Surrogate-model predictions for real and hypothetical materials (not calculations)

* Ag₃VOS₃ [Pnma, orthorhombic]: ML-r2SCAN+rVV10 magnetic moment 0.000 μB per atom
* γ-nickel(II) orthosilicate: ML-DFT-r2SCAN magnetic moment 0.001 μB per atom
* AgSiO₄ [Fd3̄m, cubic]: ML-r2SCAN+U+rVV10 magnetic moment 0.001 μB per atom
* Hf₅P₂N [R3̄m, rhombohedral]: ML-DFT-r2SCAN magnetic moment 0.000 μB per atom
* Dy₃Au₃Bi₄ intermetallic [Pmmm, orthorhombic]: ML-BEEF-vdW (remark: 4f moments left out) magnetic moment 0.000 μB per atom
* Sc₃Ni₂Ti₄ intermetallic [Cmcm, orthorhombic]: ML-DFT-r2SCAN magnetic moment 0.001 μB per atom
* FrSiS₃O₂ [R3m, rhombohedral]: ML-DFT-r2SCAN magnetic moment 0.000 μB per atom
* indium tantalum nitride InTa₃N₆ [Cmc2₁, orthorhombic]: ML-r2SCANh magnetic moment 0.000 μB per atom